| formula | theory | remark | n-type Schottky barrier [eV] |
|---|---|---|---|
| monolayer SnO on In(001) | ML-r2SCAN+rVV10 with HSE06 band edges | this method failed a lab check | 1.67 |
| monolayer MoSSe (Se side down) on Td-WTe2 | ML-r2SCAN+rVV10 with HSE06 band edges | this method failed a lab check | 0.97 |
| monolayer HfS2 on a Pt3Sn(111) electrode | ML-r2SCAN+rVV10 with HSE06 band edges | this method failed a lab check | 0.44 |
| monolayer WSi2N4 on a TaSe2 electrode | ML-r2SCAN+rVV10 with HSE06 band edges | this method failed a lab check | 2.33 |
| monolayer h-BN on an AuIn2(111) electrode | ML-r2SCAN+rVV10 with HSE06 band edges | this method failed a lab check | 2.69 |
| monolayer SnSe on a Ca2N electrode | ML-r2SCAN+rVV10 with HSE06 band edges | this method failed a lab check | 0.65 |
| monolayer GaSe on a PtTe electrode | ML-r2SCAN+rVV10 with HSE06 band edges | this method failed a lab check | 1.36 |
| monolayer PbI2 on a Pd(111) electrode | ML-r2SCAN+rVV10 with HSE06 band edges | this method failed a lab check | 0.66 |
| monolayer PdS2 on a Sn(101) electrode | ML-r2SCAN+rVV10 with HSE06 band edges | this method failed a lab check | 0.49 |
| monolayer ZrNCl on a PdBi2 electrode | ML-r2SCAN+rVV10 with HSE06 band edges | this method failed a lab check | 0.14 |
| monolayer ZrS3 on a 1T-TaSe2 electrode | ML-r2SCAN+rVV10 with HSE06 band edges | this method failed a lab check | 0.42 |
| monolayer HfS2 on Hf(0001) | ML-r2SCAN+rVV10 with HSE06 band edges | this method failed a lab check | 0.43 |
| monolayer MoSi2N4 on a Td-MoTe2 electrode | ML-r2SCAN+rVV10 with HSE06 band edges | this method failed a lab check | 1.03 |
| monolayer ZrS2 on In(001) | ML-r2SCAN+rVV10 with HSE06 band edges | this method failed a lab check | 0.31 |
| monolayer WSSe (S side down) on an AuIn2(111) electrode | ML-r2SCAN+rVV10 with HSE06 band edges | this method failed a lab check | 0.42 |
| monolayer Bi2Se3 on a VS2 electrode | ML-r2SCAN+rVV10 with HSE06 band edges | this method failed a lab check | 0.09 |